Output of a DFT surrogate for materials that may not exist.

Crystal & Symmetry & System & Functional & Remark & Result \\
\hline
Ba2ZnO3 (001)/MgF2 (110) & - & - & ML-r2SCAN+rVV10 with HSE06 band edges & - & valence offset (film less substrate) 4.23 eV \\
Na2CuO2 & Cmc2_1, orthorhombic & - & ML-r2SCAN+rVV10 & - & formation energy -1.27 eV per atom \\
MgPSe3 (0001)/Ba3SiO5 (001) & - & - & ML-r2SCAN+rVV10 with HSE06 band edges & - & valence offset (film less substrate) -1.59 eV \\
Hf3ThN8O28 & Im-3m, cubic & - & ML-r2SCAN+rVV10 & - & formation energy -1.34 eV per atom \\
non-crystalline Ge34As13Si13S40 & - & - & ML-r2SCAN+D3 & a learned potential made the glass & formation energy -0.20 eV/atom \\
MnYAu2 & P4/mmm, tetragonal & - & ML-r2SCAN & - & predicted band gap 0.00 eV \\
BaCd(O2)2(1 0 0) & C2/m, monoclinic & - & ML-r2SCAN & - & ionization potential 4.87 eV \\
KAs & P2_1/c, monoclinic & - & ML-HSE06 & - & electronic permittivity 6.06 \\
InGe2NbO8 & I-4m2, tetragonal & - & ML-HSE06 & - & electronic permittivity 4.20 \\
Mg3Mn2Ti5N10 & P-1 & - & ML-r2SCAN & - & shear modulus 159 GPa \\
CaAg on AlGaSb2(001) & - & - & ML-r2SCAN with HSE06 band edges & this method failed a lab check & electron barrier 0.08 eV \\
amorphous Ta42Co24Ti19Hf15 oxide & - & - & ML-r2SCAN+rVV10 & a learned potential made the glass & formation energy -2.99 eV/atom \\
MgSiN2 & R-3m & (0001) surface, from the bulk band edges & ML-r2SCAN & - & ionization potential 3.90 eV \\
CaHfO3/Y0.5La0.5ScO3, strained to AgTaO3 (001) & - & - & an ML model of a dielectric-dependent hybrid with spin–orbit coupling & this method failed a lab check & electron barrier from the first layer into the second 0.17 eV \\
BaSc2Sn3Ge3Se10 & R-3m, rhombohedral & - & ML-r2SCAN+rVV10 & - & shear modulus 23.9 GPa \\
ScNbGe & Pnma, orthorhombic & - & ML-r2SCAN & - & bulk modulus 123 GPa \\